Estimated by a model fitted to DFT

4H-SiC, O occupying one C site next to interstitial Mn by surrogate HSE06 -> binding energy associated with O_C(+2) + Mn_i(0) → O_C–Mn_i(+2) 0.78 eV
α-quartz SiO2, nearest-neighbour pair of the S-on-O substitution and a single Ca atom replacing Si by ML-predicted HSE06 -> binding energy (positive if they attract) (Fermi level at mid-gap) 1.32 eV
monoclinic HfO2, pair made of a nitrogen dopant on an oxygen site and vanadium at an interstitial site by ML-estimated hybrid DFT (HSE06) -> Eb (EF = Ev + Eg/2, energy released on pairing) 1.23 eV
α-Al2O3, Ca on Al's site next to interstitial Mn by surrogate HSE06 -> binding energy (positive if they attract) (Ca_Al(-1) + Mn_i(-1) → Ca_Al–Mn_i(-2)) 0.03 eV